Estimates for ideal, clean interfaces

[ML-r2SCAN+rVV10] P63/mmc Ru(0001) on R-3m RbDyS2(10-14) (remark: this method failed a lab check: work of separation): work of separation per unit area = 1.71 J/m2